# ML estimates for real and hypothetical materials (not simulated directly)

Crystal  Space group  System  Theory  Remark  Result
Pd$_2$CsTe$_3$  #166  -  ML-r²SCAN  -  shear modulus 10.3 GPa
ScFe4Sb12  Cc  -  ML-r²SCAN  -  plasma frequency 1.13 eV
Ag$_2$F (01-11) [P-3m1] with an Ir (111) [Fm-3m] overlayer  -  -  ML-r2SCAN+rVV10  this method failed a lab check  work of separation 2.11 J/m²
BaGeF$_6$  #148  point defect F$_\text{i}$  ML-HSE  further charges may be stable  transition level above valence band (+1/0) 1.25 eV
In$_3$Zn$_3$Sb$_3$Te$_2$S  #15  point defect S$_\text{Sb}$  ML-HSE  further charges may be stable  transition level above valence band (+1/0) 0.91 eV
film of Pd$_2$B on Ge (110)  -  -  ML-r²SCAN  -  interface energy 0.29 J/m²
glassy germanium silicon gallium oxide (Si/(Ge+Si+Ga) = 0.25, Ga/(Ge+Si+Ga) = 0.21)  -  -  ML-r2SCAN+rVV10  a learned potential made the glass  Young's modulus 52.5 GPa
film of AlAu on amorphous SiO$_2$  -  -  ML-r²SCAN  a learned potential made the glass; this method failed a lab check  effective work function 4.17 eV